Estimated by a model fitted to DFT

GdTaO4(010) grown on CdF2(110) | ML-predicted r²SCAN+rVV10 | work of separation (WoS) 1.15 J/m²
hexagonal NbN(10-11) grown on ZrSi2(010) | ML-predicted r²SCAN+rVV10 | work of separation (WoS) 4.16 J/m²
TaB2(0001) grown on CuS(0001) | ML-predicted r²SCAN+rVV10 | work of separation (WoS) 4.26 J/m²
Mg3NF3(100) grown on Rb2P3(001) | ML-predicted r²SCAN+rVV10 | work of separation (WoS) 0.36 J/m²
Rh(100) grown on IrSi(011) | ML-predicted r²SCAN+rVV10 | work of separation (WoS) 4.22 J/m²
WSi2(110) grown on InAs(111)A | ML-predicted r²SCAN+rVV10 (remark: this method failed a lab check: work of separation) | work of separation (WoS) 1.68 J/m²
CaZn2As2(0001) grown on ScCl3(0001) | ML-predicted r²SCAN+rVV10 | work of separation (WoS) 0.22 J/m²
RuAl(100) grown on BaCu2Se2(100) | ML-predicted r²SCAN+rVV10 (remark: this method failed a lab check: work of separation) | work of separation (WoS) 3.13 J/m²